Estimates for ideal, clean interfaces

With surrogate r²SCAN+rVV10, we obtain for Zr (10-11) grown on Ba2PbO4 (112) (remark: this method failed a lab check: work of separation) a work of separation of 4 J m-2. Calculations on BaZnOS (110) grown on MgSe2 (110) with surrogate r²SCAN+rVV10 yield a work of separation of 1.4 J m-2.